Surrogate-model predictions for materials that may not exist.

* NaCaIrCl6 [P312]: ML-r²SCAN+rVV10 shifted to the HSE06 gap static refractive index n(0) 1.82
* Al2 S2 Se2 Zn1 [P-1]: ML-r²SCAN shifted to the HSE06 gap static refractive index n(0) 2.27
* ordered MnI0.5Br0.5Cl [R3m]: ML-r²SCAN+U shifted to the HSE06 gap static refractive index n(0) 1.96
* Fe2 K3 O22 P4 V4 [P2/c]: ML-r²SCAN+U shifted to the HSE06 gap static refractive index n(0) 1.88
* F4 H2 Sr1 [Cc]: ML-r²SCAN+rVV10 shifted to the HSE06 gap static refractive index n(0) 1.410
* O14 S1 Se4 Tm2 [P-1]: ML-r²SCAN shifted to the HSE06 gap static refractive index n(0) 1.77
* Al1 K3 S3 [P2_1/c]: ML-r²SCAN+rVV10 shifted to the HSE06 gap static refractive index n(0) 1.86
* Ga4 O9 Se7 Sr1 W3 [Pca2_1]: ML-r²SCAN shifted to the HSE06 gap static refractive index n(0) 2.30
* Bi1 Mg1 O6 Sb1 Sr1 [R3]: ML-r²SCAN+rVV10 shifted to the HSE06 gap static refractive index n(0) 2.07
* Cl3 O1 Pr2 [P6_3cm]: ML-r²SCAN+rVV10 shifted to the HSE06 gap static refractive index n(0) 2.20
* lanthanum orthotantalate (LaTaO4) [Pnc2]: ML-r²SCAN shifted to the HSE06 gap + spin-orbit coupling static refractive index n(0) 2.12
* rubidium bromide (RbBr) [Pm-3m]: ML-r²SCAN+rVV10 shifted to the HSE06 gap static refractive index n(0) 1.71
* YScNbNO8 [P-1]: ML-r²SCAN shifted to the HSE06 gap + spin-orbit coupling static refractive index n(0) 1.96
* PdIn6Ga2O8 [Fm-3m]: ML-r²SCAN shifted to the HSE06 gap static refractive index n(0) 2.50
* ordered Li0.5Na0.5AuBr2 [I-42m]: ML-r²SCAN+rVV10 shifted to the HSE06 gap static refractive index n(0) 1.97
* Cs2AlCrS4 [Fddd]: ML-r²SCAN+rVV10 shifted to the HSE06 gap static refractive index n(0) 2.00
* Al3F11 [I41/amd]: ML-r²SCAN shifted to the HSE06 gap static refractive index n(0) 1.370
* Ag1 Al4 Nb1 O12 Sn2 [P6_3mc]: ML-r²SCAN shifted to the HSE06 gap static refractive index n(0) 1.99
* Ac9Zn2Mo7O29 [P-1]: ML-r²SCAN+U shifted to the HSE06 gap static refractive index n(0) 2.41
* C24H16F4N2O4 [P-1]: ML-r²SCAN+rVV10 shifted to the HSE06 gap static refractive index n(0) 1.81
* sodium bismuth tetrafluoride (NaBiF4) [P4/mmm]: ML-r²SCAN shifted to the HSE06 gap + spin-orbit coupling static refractive index n(0) 1.66
* As1 Ge1 P3 S2 Si3 [P1]: ML-r²SCAN+rVV10 shifted to the HSE06 gap static refractive index n(0) 2.92
* K3Rb2H5C5O15 [Pm]: ML-r²SCAN+rVV10 shifted to the HSE06 gap static refractive index n(0) 1.518
* BaCuAlSi2S7 [P31]: ML-r²SCAN+rVV10 shifted to the HSE06 gap static refractive index n(0) 2.26
* Ge1 Mg4 S6 [Cc]: ML-r²SCAN+rVV10 shifted to the HSE06 gap static refractive index n(0) 2.12
* Be1 O8 P2 Te1 [P2_1/m]: ML-r²SCAN shifted to the HSE06 gap static refractive index n(0) 1.77
* NaLi3Mo2O8 [C2/c]: ML-r²SCAN shifted to the HSE06 gap static refractive index n(0) 1.86
* La1 P2 Rb7 S12 Sc2 [C2/m]: ML-r²SCAN shifted to the HSE06 gap + spin-orbit coupling static refractive index n(0) 2.08
* Li9 P1 Te3 [Pm-3m]: ML-r²SCAN shifted to the HSE06 gap static refractive index n(0) 2.36
* Bi2 Ga2 K6 O15 Si3 [P-1]: ML-r²SCAN shifted to the HSE06 gap static refractive index n(0) 1.73
* Co1 O12 P2 Ta2 Zn1 [C2/c]: ML-r²SCAN+U shifted to the HSE06 gap static refractive index n(0) 1.91
* Sr2CeTaO6 [P21/c]: ML-r²SCAN+U+rVV10 shifted to the HSE06 gap static refractive index n(0) 1.96